Estimates for ideal, clean interfaces

Crystal & Method & Remark & Work per unit area to separate the interface into two free surfaces [J/m²] \\
\hline
ZrTe2 (0001)/In (001) interface & estimated r2SCAN+rVV10 & - & 0.5 \\
HfH2 (101)/MgI2 (0001) interface & estimated r2SCAN+rVV10 & this method failed a lab check: work of separation & 0.21 \\
I4/mmm Bi2O2Te(103) on Fm-3m KCl(110) & estimated r2SCAN+rVV10 & - & 0.35 \\
P63mc ZnO(0001)A on F-43m BP(111)A & estimated r2SCAN+rVV10 & - & 3.46 \\
TiAl3 (101)/KAuO2 (001) interface & estimated r2SCAN+rVV10 & this method failed a lab check: work of separation & 0.49 \\
Cu2S (100)/MoO3 (100) interface & estimated r2SCAN+rVV10 & - & 0.48 \\
P4/mcc TaTe4(110) on Pm-3n V3Ge(110) & estimated r2SCAN+rVV10 & - & 3.55 \\
PtSi (100)/TaRu (101) interface & estimated r2SCAN+rVV10 & - & 3.89 \\
PtCoO2 (0001)/BaTe (100) interface & estimated r2SCAN+rVV10 & this method failed a lab check: work of separation & 2.37 \\
TiC (100)/Cs2HgO2 (001) interface & estimated r2SCAN+rVV10 & this method failed a lab check: work of separation & 0.36 \\
TiSi2 (021) [Cmcm]/Bi3Se4 (0001) interface & estimated r2SCAN+rVV10 & - & 1.16 \\
Re (0001)/BeTe (100) interface & estimated r2SCAN+rVV10 & this method failed a lab check: work of separation & 1.89 \\
TaB (010)/Mo5Si3 (100) interface & estimated r2SCAN+rVV10 & - & 5.23 \\
V3Si (111)/Ta3AlC2 (0001) interface & estimated r2SCAN+rVV10 & - & 4.47 \\
GdScO3 (001)/Ge (100) interface & estimated r2SCAN+rVV10 & - & 1.22 \\
CaTi2O4 (001)/Mo (100) interface & estimated r2SCAN+rVV10 & - & 2.72 \\